Surrogate-model predictions

crystal & space group & system & theory & remark & result \\
\hline
alpha-gallium nitride & - & Ga-Fe pair (Ga$_{i}$–Fe$_{i}$) & ML-estimated HSE & shallow levels aren't counted & transition level ε(3+/2+) measured down from the CBM 1.43 eV \\
monoclinic IGZO (InGaZnO$_{4}$) & P2/m & Sr-Li pair (Sr$_{Zn}$–Li$_{In}$), ordered alloy & ML-HSE & shallow levels aren't counted & transition level ε(2+/1+) measured down from the CBM 2.77 eV \\
4H-SiC & P63mc & O on C's site next to Sc on Si's site & ML-predicted HSE & shallow levels aren't counted & transition level ε(1+/0) measured down from the CBM 0.62 eV \\